Values estimated by a neural network for materials that may not exist.

We ran ML-HSE06 on amorphous Se68Ta32 oxide (remark: a learned potential made the glass) and found that its estimated gap with tail states is 4.20 eV.

When Cl on O's site in K2Ca6Si4O15 (space group P2/c) is calculated with ML-r2SCAN with HSE06 band edges (remark: further charges may be stable), the transition level above valence band (+1/0) is 5.53 eV.

When Ge19H13Ir5Fe2 (space group Cc) is calculated with ML-r2SCAN+rVV10, the estimated band gap is 0.63 eV.

We ran ML-r²SCAN on NiAu2Te (space group I4/mmm) and found that its resistivity at 300 K is 37.7 μΩ cm.

When the TaS2(0001)/AlGa3N4(010) [wurtzite (11-20)] interface is calculated with ML-r2SCAN+rVV10 with HSE06 band edges (remark: this method failed a lab check), the electron barrier is 2.82 eV.

When the (10-1) surface of Mn3Sn21Ge4O32 (space group P21/m) is calculated with ML-RPBE, the adsorption energy of H by RPBE is 0.24 eV.

We ran ML-r²SCAN on AuPd8Sn6In4 (space group P-62m) and found that its formation energy is -0.43 eV/atom.

We ran ML-r2SCAN with HSE06 band edges on c-BN(001) covered by NiGe (remark: this method failed a lab check) and found that its electron barrier is 3.30 eV.

We ran ML-r2SCAN with HSE06 band edges on Cl on S's site in Al2S3 (space group Fddd) (remark: further charges may be stable) and found that its transition level above valence band (+1/0) is 2.62 eV.

We ran ML-r2SCAN+rVV10 on the Re(0001)–HfO2(101) (tetragonal zirconia structure) interface (remark: this method failed a lab check) and found that its work of separation is 1.54 J/m².

We ran ML-r²SCAN on Li4C4Sn (space group R-3m) and found that its resistivity at 300 K is 20.7 μΩ cm.

When the O–Sr exchange defect in Sr4O3 (space group Pm-3m) (charge: 0) is calculated with ML-r²SCAN, the energy to exchange two nearby atoms is 5.25 eV.

We ran ML-r²SCAN on the (110) face of In3ZnAg6 (space group Fmm2) and found that its surface energy is 0.69 J/m2.

When Hg4As2Se (space group Fd-3m) is calculated with ML-HSE06, the estimated band gap is 0.00 eV.

We ran ML-r2SCANh on Ga7SbSe20 (space group Cm) and found that its static dielectric constant is 22.0.

We ran ML-PBEsol on AlAu2Zr3C (space group Fd-3m) and found that its estimated band gap is 0.00 eV.